ML estimates for known or invented materials (not calculations):

ML-r2SCAN+rVV10 with HSE06 band edges run on LuCuSe2O7 (P21/m), O vacancy, in the growth that favours it most (remark: further charges may be stable) finished: formation energy for E_F in the middle of the band gap = 1.5 eV
ML-r2SCAN+rVV10 run on monolayer PtTe2 on TiS2 finished: work of adhesion W_adh for rigid separation = 0.3 J/m^2
ML-DFT-HSE06 run on Ti2V4O9 (P-1), (10-1) surface, from the bulk band edges finished: ionization energy = 4.3 eV
ML-DFT-PBEsol run on AsCu9Sb2 (P2_12_12_1, No. 19) finished: shear modulus of elasticity = 39 GPa
ML-r2SCAN+rVV10 run on CaEr2Te4 (P2/m, No. 10) finished: ΔE_f = -1.7 eV/atom
ML-DFT-r2SCAN run on Nb4S3Sc5 (C2/c, No. 15) finished: estimated E_g = 0.0 eV
ML-DFT-r2SCAN run on BaF14PbTc2 (R-3m, No. 166) finished: shear modulus of elasticity = 16 GPa
ML-r2SCAN+rVV10 with HSE06 band edges run on I4/mcm Ta2B(001) on P63/mmc WSe2(0001) (remark: this method failed a lab check) finished: n-SBH = 0.6 eV
ML-r2SCAN+rVV10 run on Bi2Co3O (Pbam, No. 55), (110) surface plane finished: electron work function = 4.2 eV
ML-r2SCAN with HSE06 band edges run on Ti2Pd3 on top of Si(100), with interfacial Pt (remark: this method failed a lab check) finished: n-SBH = 0.6 eV
ML-r2SCAN+rVV10 run on InMgSe3Y (Cmcm, No. 63), (010) surface plane finished: ionization energy = 5.1 eV
ML-r2SCAN and r2SCAN+rVV10 run on B2O6Zn3 (R-3c, No. 167) finished: static ε_r = 8
ML-DFT-r2SCAN run on Ca3O14Sb2V3 (P-1, No. 2) finished: shear modulus of elasticity = 45 GPa
ML-DFT-r2SCAN run on Fe3Ga4Si (P-1) finished: shear modulus of elasticity = 58 GPa
ML-DFT-HSE06 run on Ga2GeTe (I-42d, No. 122), N on the Te site (remark: further charges may be stable) finished: ε(0/-) − E_v = 0.0 eV
ML-DFT-HSE06 run on Cu2In5P5Se2 (Imm2, No. 44) finished: ΔE_f = -0.3 eV/atom
ML-DFT-HSE06 run on I4Nb (C2/m, No. 12), (001) surface plane, from the bulk band edges finished: ionization energy = 6.2 eV
ML-r2SCAN+rVV10 with HSE06 band edges run on single-layer GeS in contact with In(001) (remark: this method failed a lab check) finished: n-SBH = 0.8 eV
ML-DFT-r2SCAN run on Sr6Am3Zr3Ga3O22 (P212121) finished: compression modulus = 146 GPa
ML-r2SCAN+rVV10 run on C9H8BrN3O (P21/c) finished: effective mass of electrons = 6 m₀
ML-HSE06 + spin-orbit coupling run on Zn0.125Cd0.8125Mg0.0625Se/In0.9375Ga0.0625As0.8125Sb0.1875 heterojunction, (001) orientation, at the in-plane lattice constant of InP (remark: this method failed a lab check) finished: conduction-band edge of In0.9375Ga0.0625As0.8125Sb0.1875 above that of Zn0.125Cd0.8125Mg0.0625Se = -0.2 eV
ML-r2SCAN+U run on NiO7P2Sr (P2_1/c, No. 14), for T = 300 K finished: monoisotopic lattice thermal conductivity = 2.4 W/mK
ML-r2SCAN+rVV10 run on amorphous Hf22Ti11.3O66.7 (remark: a learned potential made the glass) finished: E = 142 GPa
ML-r2SCAN+rVV10 with HSE06 band edges run on PtSb(10-10) [P6_3/mmc] contact on CaTa4O11(11-20) [P6_322] (remark: this method failed a lab check) finished: n-SBH = 1.7 eV
ML-r2SCAN+rVV10 run on single-layer PdSe2 in contact with Rh(111) finished: work of adhesion W_adh for rigid separation = 2.7 J/m^2
ML-r2SCAN with HSE06 band edges run on Y5Si3 on H-terminated diamond(001) (remark: this method failed a lab check) finished: n-SBH = 3.6 eV
ML-r2SCAN with HSE06 band edges run on BeCdS2 (Pm, No. 6), F on the S site, at the defect's most favorable μ limit (remark: further charges may be stable) finished: formation energy for E_F in the middle of the band gap = 1.2 eV
ML-r2SCAN with HSE06 band edges run on Li7IrO4F6 (C2/c), Ir on Li's site, in the growth that favours it most (remark: further charges may be stable) finished: formation energy for E_F in the middle of the band gap = 2.3 eV
ML-DFT-r2SCAN run on BiH3O5Si (R-3, No. 148) (remark: without LO-TO splitting) finished: maximum zone-center phonon frequency (no LO-TO splitting) = 3599 1/cm
ML-DFT-r2SCAN run on Ga3Ge4Hf5Ni12Ti (P-4, No. 81) finished: bare plasma frequency ω_pl = 2.4 eV
ML-DFT-r2SCAN run on Sr3GeO5 (I4/mcm), temperature: 300 finished: isotropic average of the lattice thermal conductivity tensor at 300 K without isotopic disorder (phonon Boltzmann equation, r2SCAN meta-GGA) = 1.9 W/mK
ML-r2SCAN+rVV10 run on amorphous Si27.9B5.8Ti5O34.3N26.9 (remark: a learned potential made the glass) finished: per-atom formation energy = -2.0 eV/atom